A (10-1) slab of Gd2HfTa2TiO12 (Cc, #9) was studied in ML-r2SCAN meta-GGA, where its surface energy equals 1.27 J/m².
Within ML-r2SCAN meta-GGA, a (110) slab of Mo6BiSb (Pm-3, #200) is found to have a surface energy of 1.98 J/m².